Estimates, from a fitted model

For each compound: ML-estimated highest phonon frequency [cm^-1]; ML-estimated volume per atom [Å^3]
VCrO3 674 9.69
Nd0.9La1.1Ti2O7 819 12.57
Zn0.05Be0.95Al1.9917Cr0.0067Fe0.0016O4 914 8.24
Mg2As0.68P1.32O7 (No. 12) 1215 11.03
CeMnO3 601 12.09
ZnTlSO4F 1183 14.43
HoAgAs2 203 20.1
Rb2NiMo2O8 935 17.81
Pr3Re2O12 905 13.52
La4TaIr3O12 714 13.16
Mn8N8O5 913 10.90
NbTePO7 1149 13.76
lanthanum orthoantimonate 752 14.29
Na2NiTe2O8 798 12.43
TbGaYb2 145 29.1
ScLu3(BO3)4 1336 10.97
RbCr(SiO3)2 1060 12.63
Sr2NbInCu2O8 730 12.59
indium monoxide 505 17.51
ordered Zn0.5Hg0.5AsHCl8 1156 25.7
CSe 1231 25.8
Ba8TiNi2Pd2O16 671 15.39
La2(WS4)3 490 24.1
Eu2Tc2O7 659 12.26
Ce2Mo3O12 (No. 15) 935 15.17
BiP2 390 23.4
NiS1.81Se0.19 (No. 205) 462 15.63
Li6Lu2Si4PbO15 1006 11.43
V0.3Nb0.7C0.93 663 10.68
La4Se3N2 (No. 15) 431 24.9
Eu0.95Er0.05B6 1283 10.48
CaCuCl4 350 24.1